Machine-learning estimates for materials that may not exist (not simulated directly).

K16Cu3Ag6O2F26 (P1, No. 1); ML-DFT (r2SCAN); bulk modulus 39.7 GPa